Machine-learning estimates, not calculations

Within surrogate HSE06, one Mg atom in place of a host Si atom in the first coordination shell of the Mn_i defect in diamond cubic Si is found to have a reaction energy gain for Mg_Si(-1) + Mn_i(+2) → Mg_Si–Mn_i(+1) of 2.14 eV.

Within ML-estimated HSE06, a nearest-neighbor pair of chlorine substituting for oxygen and barium replacing an indium atom in bixbyite In2O3 (space group Ia-3) is found to have a charge-conserving binding energy for Ba_In(0) + Cl_O(+1) → Ba_In–Cl_O(+1) of 0.33 eV.

Within ML-estimated HSE06, a complex of substitutional Mo on the Y site and Ti substituting for Y at nearest-neighbour separation in cubic Y2O3 is found to have a binding energy in the neutral charge state of 0.42 eV.

Within ML-estimated HSE06, substitutional Ta on the Sc site directly beside a vacancy left by a missing Sc atom in bixbyite Sc2O3 is found to have a charge-conserving binding energy for Ta_Sc(+2) + v_Sc(0) → Ta_Sc–v_Sc(+2) of 0.58 eV.

Within ML-HSE06, the S_O-Zr_In pair in crystalline InGaZnO4, with Ga and Zn ordered in rows is found to have a binding energy (positive if they attract) (S_O(+2) + Zr_In(+1) → S_O–Zr_In(+3)) of -0.61 eV.

Interstitial Li next to interstitial O in zinc-blende ZnS was studied in ML-predicted HSE06, where its E_B (neutral) equals 0.83 eV.

A Ba atom occupying a Zr site paired with interstitial Fe in monoclinic ZrO2 was studied in ML-estimated HSE06, where its neutral-state association energy equals 4.09 eV.

Within ML-estimated HSE06, C on Ge's site next to W on Ge's site in rutile GeO2 is found to have a binding energy (positive if they attract) (C_Ge(0) + W_Ge(+1) → C_Ge–W_Ge(+1)) of 0.58 eV.